Surrogate-model predictions

wurtzite gallium(III) nitride, interstitial F atom complexed with Ga-site Y by ML-DFT-HSE06 (remark: shallow levels aren't counted) -> transition level below conduction band (+1/0) 2.58 eV
monoclinic zirconium dioxide, O-site Se complexed with O-site Cl by ML-predicted DFT-HSE06 (remark: shallow levels aren't counted) -> transition level below conduction band (+6/+5) 5.18 eV
monoclinic HfO2 (P21/c), Al on Hf's site next to a vacancy of Hf by ML-DFT-HSE06 (remark: shallow levels aren't counted) -> transition level below conduction band (-3/-5) 3.23 eV
bixbyite indium(III) oxide (Ia-3), In-site Na complexed with In-site La by ML-DFT-HSE06 (remark: shallow levels aren't counted) -> transition level below conduction band (0/-1) 1.66 eV